Neural-network predictions for materials that may not exist

We ran an ML model of an optimally tuned hybrid with spin-orbit coupling on CIn₂O₅ [Pbam] and found that its estimated E_gap is 4.5 eV.
When LiTaO₃(10−10) (lithium niobate structure) with a NiAl(110) overlayer is calculated with ML-r2SCAN+rVV10 (remark: this method failed a lab check), the W_sep is 1.0 J/m2.
When HfGaO4F [C2/m] is calculated with ML-DFT-r2SCAN, the electron effective mass is 1.7 mₑ.
We ran ML-DD-r2SCANH with spin-orbit coupling on Ba₄Se₃Te [R3m] and found that its estimated E_gap is 3.1 eV.
We ran ML-DFT-HSE06 on CaF₈FeLi₄ [I4/mmm] and found that its estimated E_gap is 4.2 eV.
When the Zr₃N₄(100) (Pnma)/ZnSe(110) (F-43m) heterointerface is calculated with ML-r2SCAN+rVV10 with HSE06 band edges, the band offset VBM(film) − VBM(substrate) is -0.4 eV.
When the (1 1 0) facet of CoN₂Sc [Pna2₁] is calculated with ML-DFT-r2SCAN, the surface formation energy is 1.5 J/m2.
We ran ML-DFT-r2SCAN on the (3 1 1) facet of BeCo₂Fe [Fm-3m] and found that its vacuum work function is 4.3 eV.
We ran ML-r2SCAN+rVV10 on BL NbF₄ (remark: this method failed a lab check) and found that its work of separation W_sep is 0.43 J/m2.
We ran ML-DFT-HSE06 on LaBPb2O7 [Imma] and found that its high-frequency dielectric constant ε∞ is 4.7.
We ran ML-DFT-r2SCAN on a dilute Pd impurity in Sn [Fm-3m] and found that its enthalpy of dissolution of the solute from its elemental form is -0.4 eV.
When BiS₃Sm [P2₁/m] is calculated with ML-r2SCAN+rVV10, the electron effective mass is 0.6 mₑ.